Calculated results with some random noise added

monoclinic HfO2, titanium-aluminum pair (TiHf–AlHf) | approximate HSE06 hybrid DFT | binding energy of the complex ((Al(Hf)-Ti(Hf))′′′ formed from Al(Hf)′ + Ti(Hf)′′, positive = bound) 0.18 eV
4H-SiC in P63mc, Mg on Si's site next to interstitial C | approximate HSE06 hybrid DFT (remark: Mg_Si–C_i can rearrange into a lower defect) | binding energy of the complex (neutral defects, positive = bound) 3.65 eV
GaN, aluminum-aluminum pair (AlGa–AlGa) | approximate HSE06 hybrid DFT | binding energy of the complex ((Al(Ga)-Al(Ga))^× formed from Al(Ga)^× + Al(Ga)^×, positive = bound) 0.09 eV